Surrogate-model predictions

With estimated r²SCAN+rVV10, we obtain for F-43m BN(110) on Pnma Sn2S3(001) an interface separation energy of 0.4 J/m^2.
With estimated r²SCAN+rVV10, we obtain for V3Sb(111) [Pm-3n] grown on Ag2SiS3(10-1) [P2_1/c] (remark: this method failed a lab check: work of separation) an interface separation energy of 2.2 J/m^2.
With estimated r²SCAN+rVV10, we obtain for Pbcn FeAl3Si2(001) on Fm-3m ThSe(100) an interface separation energy of 2.2 J/m^2.
Calculations on Ta2Ni(211) [I4/mcm] grown on KCl(100) [Fm-3m] with estimated r²SCAN+rVV10 (remark: this method failed a lab check: work of separation) yield an interface separation energy of 0.6 J/m^2.
Calculations on YScO3(110) [Pnma] grown on PtF4(010) [Fdd2] with estimated r²SCAN+rVV10 yield an interface separation energy of 2.3 J/m^2.
With estimated r²SCAN+rVV10, we obtain for SrRuO3(100) [Pnma] grown on CsCl(110) [Pm-3m] (remark: this method failed a lab check: work of separation) an interface separation energy of 0.9 J/m^2.
With estimated r²SCAN+rVV10, we obtain for CrB(111) [Cmcm] grown on BaZnOS(010) [Cmcm] (remark: this method failed a lab check: work of separation) an interface separation energy of 0.9 J/m^2.
With estimated r²SCAN+rVV10, we obtain for a Ru(0001)/Nb-terminated Nb2AlC(0001) (211 MAX structure) stack (remark: this method has passed no lab check, and failed one on pairs that react) a work of interfacial separation per unit area of 5.9 J/m^2.